Machine-learning estimates for known or invented materials (not simulated directly)

When melt-quenched amorphous Ga0.41Ge0.11Te0.48 is calculated with ML-r2SCAN+rVV10 (remark: a learned potential made the glass), the Young's modulus is 38.2 GPa.

When amorphous Sn48As28Zn15Ga9 oxide is calculated with ML-r2SCAN+rVV10 (remark: a learned potential made the glass), the Young's modulus is 100 GPa.

We ran ML-r2SCAN+rVV10 on amorphous Al82Ti14Hf4 oxide (remark: a learned potential made the glass) and found that its Young's modulus is 159 GPa.

We ran ML-r2SCAN on amorphous B51Fe23Ta20Cu6 (remark: a learned potential made the glass; the modulus is about 15% above a fully relaxed glass's) and found that its Young's modulus is 235 GPa.

When amorphous Zr66P19Y15 is calculated with ML-r2SCAN (remark: a learned potential made the glass; the modulus is about 15% above a fully relaxed glass's), the Young's modulus is 90 GPa.

When melt-quenched amorphous Si0.75Ti0.19La0.06O1.97 is calculated with ML-r2SCAN+rVV10 (remark: a learned potential made the glass), the Young's modulus is 63 GPa.

We ran ML-r2SCAN+rVV10 on melt-quenched amorphous Zr0.61Si0.25Ta0.14O2.07 (remark: a learned potential made the glass) and found that its Young's modulus is 108 GPa.

When melt-quenched amorphous Ge0.34Sb0.42S0.24 is calculated with ML-r2SCAN+rVV10 (remark: a learned potential made the glass), the Young's modulus is 38.5 GPa.